Estimates, from a fitted model

Each compound, then its ML-estimated band gap [eV]
BeHgSe5SiSr 2.32
Ho3Cd0.075Mg0.425SiS7 2.72
Sb2Se5Sr2 1.22
Hf1.47Ti0.53O4 3.68
CoGe3P2.7As0.3 (space group P21, monoclinic) 0.84
H5GeC2SBrN6 3.69
AgAlGeS4 (space group P21/c, monoclinic) 3.04
CoCl0.05I1.95O6 (space group P21, monoclinic) 3.66
Br6CuRb4SeZn 2.89
NaScTe1.7Se0.3 1.35
SrSb2O4 3.32
Hg0.9Zn0.1Sb 0.39
GaSe0.56Te0.44 1.73
Ca2Hf6.8Ge0.2O16 5.67
InKS6Si2 3.09
Bi2Ga2In2S9 1.76
InH7C3S2 3.73
HfNd2Se5 0.84
I2Yb 2.86
Ge2S3Sb2Te2 0.95
BaCuS2 1.46
K0.18Na2.82Sb (space group P63/mmc, hexagonal) 1.14
Hf0.1Ce0.9H2I2O6 3.13
AlAs0.1Sb0.9 1.61
CrGe0.9Si0.1Te3 0.36
Ba3K2O14P4 6.56
Na2ZnGe0.5Sn1.5S6 2.87
CsBr0.26Cl0.74 7.56
Cr2Cs2O7 2.42
BCsS2 3.76
OP2Te6Yb 0.56
I3Pt4Sb2 1.19